# Approximate values from a learned model for materials that may not exist

Calculations on monoclinic Na2Tl2PtO6 (C2/m, monoclinic) with ML-DFT-r2SCAN yield an average electron effective mass of 0.47 m0. With ML-DFT-HSE06, we obtain for Cr replacing Sn in tetragonal CaSnV2O8 (I-4m2, tetragonal) (remark: further charges may be stable) an acceptor ionization energy (0/-) of 1.75 eV.